Learned estimates of DFT results for known or invented materials (not simulated directly)

ML-HSE gives Rb$_{3}$K$_{2}$TlBr$_{6}$ (Cm, #8) a predicted electronic band gap of 4.83 eV.
ML-r2SCAN+rVV10 gives non-crystalline silicon tantalum barium oxynitride (Ta/(Si+Ta+Ba) = 0.17, Ba/(Si+Ta+Ba) = 0.17, N/(N+O) = 0.43) (remark: a learned potential made the glass) a formation energy per atom (E$_{form}$) of -2.20 eV per atom.
ML-r²SCAN predicts that a dilute Ba dopant in Zn (P6$_{3}$/mmc, #194) has a ΔH$_{sol}$ (elemental solute reference) of 2.41 eV.
ML-RPBE predicts that the (111) face of Ac$_{2}$CdZn (Fm-3m, #225) has a ΔE_N (RPBE) of -1.24 eV.